Estimates for ideal, clean interfaces

| crystal | method | remark | ideal work of separation (W_sep) [J/m²] |
|---|---|---|---|
| TiCoSb (110) with an Ag2SO4 (011) overlayer | ML-r²SCAN+rVV10 | - | 1.86 |
| Pb2ZrTiO6 (110) [perovskite (100)] with a FeCo (110) overlayer | ML-r²SCAN+rVV10 | this method failed a lab check: work of separation | 1.59 |
| Fdd2 Au2O3(010) on R-3m KDyS2(0001) | ML-r²SCAN+rVV10 | - | 0.82 |
| R-3m NaInSe2(10-11) on R-3m RbErS2(0001) | ML-r²SCAN+rVV10 | - | 0.74 |